# Values estimated by a neural network for possibly hypothetical materials (not simulated directly)

With ML-HSE06, we obtain for Ti2AsO4 in Fdd2 a birefringence of 0.228.

With ML-HSE06, we obtain for Ba3Gd3BW3N12 in P1 a birefringence of 0.087.

With ML-r2SCAN and HSE06, we obtain for BaCuAs2O7 in P-1 a birefringence of 0.079.

Calculations on GeMoSe5 in P2_1 with ML-HSE06 yield a birefringence of 0.519.

Calculations on YAlN2 in Pna2_1 with ML-r2SCAN, of the electrons alone, at long wavelengths yield a birefringence of 0.074.

Calculations on Ti3O3P2 in Cmcm with ML-r2SCAN yield a birefringence of 0.770.

Calculations on Zn2LaTaO6 in P2_1/c with ML-r2SCAN yield a birefringence of 0.047.

Calculations on Ca5BiP3O14 in Pnma with ML-HSE06 yield a birefringence of 0.024.

With ML-HSE06, we obtain for BaLaCoO4 in Pnma a birefringence of 0.080.

Calculations on TlErTe2 in R-3m with ML-r2SCAN and r2SCAN+rVV10 yield a birefringence of 0.114.

With ML-HSE06, we obtain for CaCd2S3 in P-3m1 a birefringence of 0.015.

Calculations on YV3O9 in C222_1 with ML-r2SCAN yield a birefringence of 0.101.